film of crystalline W₃Pt on Al₂O₃ by ML-DFT (r2SCAN) (remark: a learned potential made the glass; this method failed a lab check) => EWF 4.62 eV
film of crystalline WAlN₂ on HfSiO₄ by ML-DFT (r2SCAN) (remark: a learned potential made the glass; this method failed a lab check) => EWF 4.30 eV
Rh3Cu on amorphous ZrO2 by ML-DFT (r2SCAN) (remark: a learned potential made the glass; this method failed a lab check) => EWF 4.64 eV
Cr3Rh on amorphous HfSiO4 by ML-DFT (r2SCAN) (remark: a learned potential made the glass; this method failed a lab check) => EWF 4.38 eV